Machine-learning estimates, not calculations

Crystal & Space group & Case & Method & Result \\
\hline
diamond-cubic germanium & - & complex formed by a substitutional Zn impurity and a substitutional Zn impurity (Zn_Ge–Zn_Ge) & ML-DFT-HSE06 & E_bind (positive means attraction) for Zn_Ge[-2] + Zn_Ge[-2] → (Zn_Ge-Zn_Ge)[-4] -1.45 eV \\
diamond cubic silicon & Fd-3m, #227 & complex formed by a substitutional Au impurity and an interstitial Ni atom (Au_Si–Ni_i) & estimated DFT-HSE06 & E_bind (positive means attraction) for Fermi energy at the valence band edge 0.64 eV \\
wurtzite gallium(III) nitride & P6_3mc, #186 & complex formed by As incorporated on the N sublattice and La incorporated on the Ga sublattice (As_N–La_Ga) & ML-DFT-HSE06 & E_bind (positive means attraction) for neutral pair from neutral constituents -0.29 eV \\
C & Fd-3m & Zn on C's site next to interstitial H & surrogate DFT-HSE06 & E_bind (positive means attraction) for Zn_C[0] + H_i[+1] → (Zn_C-H_i)[+1] 2.48 eV \\
wurtzite aluminum nitride & P6_3mc, #186 & complex formed by P incorporated on the N sublattice and an interstitial Li atom (P_N–Li_i) & estimated DFT-HSE06 & E_bind (positive means attraction) for neutral pair from neutral constituents 0.18 eV \\
2H-tungsten diselenide & P6_3/mmc, #194 & complex formed by Ba incorporated on the W sublattice and an interstitial Li atom (Ba_W–Li_i) & estimated DFT-HSE06 & E_bind (positive means attraction) for Ba_W[0] + Li_i[+1] → (Ba_W-Li_i)[+1] 0.42 eV \\
tetragonal rutile stannic oxide & - & complex formed by Sb incorporated on the Sn sublattice and Si incorporated on the O sublattice (Sb_Sn–Si_O) & ML-DFT-HSE06 & E_bind (positive means attraction) for Sb_Sn[+1] + Si_O[-1] → (Sb_Sn-Si_O)[0] 0.98 eV \\
2H-tungsten disulphide & - & complex formed by Al incorporated on the W sublattice and Ca incorporated on the W sublattice (Al_W–Ca_W) & ML-DFT-HSE06 & E_bind (positive means attraction) for Al_W[-1] + Ca_W[0] → (Al_W-Ca_W)[-1] 1.01 eV \\